Machine-learning estimates, not calculations

Task: estimate the estimated HSE06 result for a Mn_i interstitial beside a C interstitial in 4H-SiC (remark: shallow levels aren't counted).
Answer: ε(+2/+1) measured down from the conduction band edge 2.5 eV